# Output of a DFT surrogate for known or invented materials (not simulated directly)

CoZn13 on GaN(0001)
functional: ML-DFT-r2SCAN
interfacial energy: 1.24 J m⁻²

Zr3In/InGaAs2 (001) interface
functional: ML-DFT-r2SCAN
interfacial energy: -0.53 J m⁻²

HfGa2/AlN (000-1) interface
functional: ML-DFT-r2SCAN
interfacial energy: 2.06 J m⁻²

Nb3Ga on ZnO(0001)
functional: ML-DFT-r2SCAN
interfacial energy: -1.49 J m⁻²

VIr3 on BP(001)
functional: ML-DFT-r2SCAN
interfacial energy: 1.66 J m⁻²

Cu/Ge (001) interface
functional: ML-DFT-r2SCAN
interfacial energy: 1.04 J m⁻²

LaB6/N-terminated diamond (111) interface
functional: ML-DFT-r2SCAN
interfacial energy: 4.41 J m⁻²

ScIr/GaAs (110) interface
functional: ML-DFT-r2SCAN
interfacial energy: 0.56 J m⁻²

NiAl/Ga2AsP (110) interface
functional: ML-DFT-r2SCAN
interfacial energy: 1.32 J m⁻²

Y/H-terminated diamond (111) interface
functional: ML-DFT-r2SCAN
interfacial energy: -0.11 J m⁻²

TaS2 on CdZnTe2(001)
functional: ML-DFT-r2SCAN
interfacial energy: 0.28 J m⁻²

SrVO3/GaN (000-1) interface
functional: ML-DFT-r2SCAN
interfacial energy: 0.24 J m⁻²

Ta2Co/GaP (110) interface
functional: ML-DFT-r2SCAN
interfacial energy: 0.66 J m⁻²

Hf3Ge2/ZnTe (001) interface
functional: ML-DFT-r2SCAN
interfacial energy: 0.68 J m⁻²

Mo3Si/AlP (001) interface
functional: ML-DFT-r2SCAN
interfacial energy: 1.53 J m⁻²

Pd2Ge/AlAs (001) interface
functional: ML-DFT-r2SCAN
interfacial energy: 0.86 J m⁻²

TiC/O-terminated diamond (111) interface
functional: ML-DFT-r2SCAN
interfacial energy: -5.58 J m⁻²

TiPt8 on 3C-SiC(001)
functional: ML-DFT-r2SCAN
interfacial energy: 0.35 J m⁻²

ZrIr3/InAs (110) interface
functional: ML-DFT-r2SCAN
interfacial energy: 0.82 J m⁻²

Zr2Ag on InAlAs2(001)
functional: ML-DFT-r2SCAN
interfacial energy: -0.71 J m⁻²

PtBi2 on AlGaSb2(110)
functional: ML-DFT-r2SCAN
interfacial energy: 0.55 J m⁻²

MoP/InAlAs2 (001) interface
functional: ML-DFT-r2SCAN
interfacial energy: 1.36 J m⁻²

AuPb2/In2AsP (110) interface
functional: ML-DFT-r2SCAN
interfacial energy: 0.55 J m⁻²

Rh2Si/InGaP2 (110) interface
functional: ML-DFT-r2SCAN
interfacial energy: 0.68 J m⁻²